Crystal; Space group; Theory; Lowest plasmon [eV]
Ba2PdPtZn6; Fm-3m, #225; ML-r²SCAN; 10.9
LaVSn; P4/nmm, #129; ML-r²SCAN; 13.2
LuTi2As9; Pm-3m, #221; ML-r²SCAN; 18.5
VPd2Pt9; P4/mmm; ML-r²SCAN; 22.8
Ca2RuBi2; P6_3/mmc, #194; ML-r2SCAN+rVV10; 13.0
Ca10Hf6Sc9Zn20; P4/nmm, #129; ML-r²SCAN; 12.8
CaScSiPRu6; R-3m, #166; ML-r²SCAN; 17.6
Ca2Pt4ZnGa3; P-4m2, #115; ML-r²SCAN; 12.9
BaAgAuSn2; I-4m2, #119; ML-r²SCAN; 10.9
MgBe13; R-3m, #166; ML-r²SCAN; 18.3
Li3Sc3V4P12; I4/mcm, #140; ML-r²SCAN; 19.0
AlHf4C3; P6_3/mmc, #194; ML-r²SCAN; 18.7
Zr5In; P-62m; ML-r²SCAN; 15.7
WCo2; I4/mmm, #139; ML-r²SCAN; 16.9
Ru5RhGa6; Immm, #71; ML-r²SCAN; 19.7
Ag3HfTe4; P-43m, #215; ML-r2SCAN+rVV10; 6.7